Values estimated by a neural network for known or invented materials:

Q: What does ML-r²SCAN give for Zn2Ni2La (I4/mmm, #139)?
A: The compression modulus is 97 GPa.

Task: estimate the ML-r²SCAN result for Ru2ZnSn (P4/mmm).
Answer: formation energy per atom -0.03 eV per atom

Task: estimate the ML-HSE result for the (010) surface of CdSr(O2)2 (C2/m) (from the bulk band edges).
Answer: ionization energy 5.27 eV

Task: estimate the ML-r2SCAN+rVV10 result for a-Ge-Sb-S (38 at.% Sb and 18 at.% S, balance Ge) (remark: a learned potential made the glass).
Answer: E_form 0.06 eV per atom

Q: What does ML-HSE give for MoSi4O11 (Fmm2, #42)?
A: The ε∞ is 2.38.

Task: estimate the ML-r²SCAN result for Fe8Ba4Li2KAs8P4 (C2/m, #12).
Answer: estimated band-gap energy 0.00 eV

Task: estimate the ML-DD-RSH-CAM with spin-orbit coupling result for NaLiAl3SbTe4 (Pm).
Answer: estimated band-gap energy 2.12 eV

Q: What does ML-r2SCAN with HSE06 band edges give for a Sc atom occupying a Ca lattice site (Sc_Ca) in MnCa3Ge2O9 (P21/c, #14) (remark: further charges may be stable)?
A: The transition level ε(0/-) measured from the VBM is 3.05 eV.

Task: estimate the ML-r²SCAN result for Ag3Ga5ZnSrS11 (Pca21, #29).
Answer: hole effective mass 2.30 m_e

Task: estimate the ML-r²SCAN result for a (103)-oriented surface of HgCuBa2Te4 (P4/mmm, #123).
Answer: γ_surf 0.30 J/m2

Task: estimate the ML-r²SCAN result for Sc5MgPd4 (P-43m).
Answer: estimated band-gap energy 0.00 eV

Q: What does ML-r2SCAN+rVV10 give for iridium oxide (110)/1L gallium selenide?
A: The work of adhesion W_adh for rigid separation is 0.42 J/m2.

Task: estimate the ML-GGA-PBEsol result for a (0001)-oriented surface of Mg4W2Ta2HfC3 (P-6m2, #187).
Answer: γ_surf 0.85 J/m2

Q: What does ML-r²SCAN give for a (010)-oriented surface of RhNiSe4 (Pca21, #29)?
A: The γ_surf is 0.51 J/m2.

Q: What does ML-r²SCAN give for the (11-20) surface of MgW3N6 (R3m) (from the bulk band edges)?
A: The ionization energy is 4.65 eV.

Task: estimate the ML-HSE result for the (110) surface of CsMg3PTe2 (P42/mmc) (from the bulk band edges).
Answer: ionization energy 4.54 eV

Q: What does ML-r²SCAN give for a neutral N vacancy (V_N) in TiSrN2 (R-3m, #166) (N-rich limit)?
A: The ΔEf is 1.73 eV.

Q: What does ML-r²SCAN give for the diamond(111)/nickel monoboride interface?
A: The interfacial energy is 3.20 J/m2.

Q: What does ML-r2SCAN+rVV10 give for the indium(101)/yttrium scandate (100) interface (remark: this method failed a lab check)?
A: The work of separation per unit area is 0.76 J/m2.

Q: What does ML-r2SCAN+rVV10 give for Ce2EuSi2S8 (P-4m2)?
A: The estimated band-gap energy is 0.00 eV.

Task: estimate the ML-r²SCAN result for Mg2Ag5Ga2 (C2/c).
Answer: Drude plasma frequency 5.59 eV

Q: What does ML-r2SCAN+rVV10 give for PrIn3S6 (P21/m)?
A: The compression modulus is 74 GPa.

Task: estimate the ML-r2SCAN+rVV10 result for amorphous zirconium hafnium lanthanum titanium oxide (Zr0.41Hf0.23La0.23Ti0.13O1.885) (remark: a learned potential made the glass).
Answer: E_form -3.68 eV per atom

Task: estimate the ML-r2SCAN+rVV10 with HSE06 band edges result for R-3m B13C2(01-12) on Ia-3 Y2O3(110) (remark: this method failed a lab check).
Answer: Schottky barrier height for electrons 1.61 eV

Task: estimate the ML-HSE result for Y2GeF2 (Cm).
Answer: estimated band-gap energy 0.61 eV

Q: What does ML-r2SCAN with HSE06 band edges give for Fe on Zn's site in Zn2SnTiAs4 (I-4) (remark: further charges may be stable)?
A: The transition level ε(0/-) measured from the VBM is 1.01 eV.

Task: estimate the ML-r²SCAN result for a neutral Cd vacancy (V_Cd) in BiSn9Cd11Li18HS39 (P1, #1) (Cd-rich limit).
Answer: ΔEf 2.49 eV

Task: estimate the ML-r²SCAN result for a neutral Ni vacancy (V_Ni) in Pb4Au3NiY4 (P-43m, #215) (Ni-rich limit).
Answer: ΔEf 0.53 eV

Task: estimate the ML-r²SCAN result for Sc4HoPt5 (C2/m) (remark: 4f levels left out).
Answer: estimated band-gap energy 0.00 eV

Task: estimate the ML-r²SCAN result for CsK2MgF5 (P4/mbm).
Answer: static dielectric constant 7.3

Q: What does ML-r²SCAN give for a single antimony impurity atom in Al (aluminum) (P63/mmc, #194)?
A: The dissolution energy from the elemental solute is 1.34 eV.

Q: What does ML-r²SCAN give for Al4Zn9La (I4/mcm, #140)?
A: The Drude plasma frequency is 4.18 eV.